Estimated by a model fitted to DFT

Within estimated HSE06, the Te_O-Be_i pair in monoclinic HfO2 (remark: shallow levels aren't counted) is found to have a +4/+2 ionization level above the VBM of 1.55 eV.